ZnCoWO$_6$ (P$\bar{1}$) by ML-r2SCAN+U and HSE06 => high-frequency dielectric constant 6.1
non-crystalline Ge$_{23}$Sb$_{19}$Se$_{26}$S$_{32}$ (at.%) by ML-r2SCAN+rVV10 (remark: a learned potential made the glass) => ΔE$_f$ -0.2 eV/atom
non-crystalline (TiO$_2$)$_{0.828}$(Nb$_2$O$_5$)$_{0.075}$(PbO)$_{0.097}$ by ML-r2SCAN+rVV10 (remark: a learned potential made the glass) => material density 4.6 g/cc
La$_2$Ni$_4$ZnFe$_3$ (P$\bar{4}$m2) by ML-r2SCAN meta-GGA => intraband plasma frequency 2.8 eV